A fitted model's guesses for real and hypothetical materials (not calculations)

Cu7Sc8Te16Zn (1 0 0) surface (I-4, No. 82); ML-r²SCAN; surface formation energy 0.39 J/m2